Estimated by a model fitted to DFT

{"compound": "4H-SiC", "space_group": "P63mc", "system": "extra, interstitial Na atom beside F in place of one Si atom", "method": "ML-HSE06", "binding energy (attraction positive) for F_Si(-1) + Na_i(+1) → F_Si–Na_i(0) [eV]": 1.96}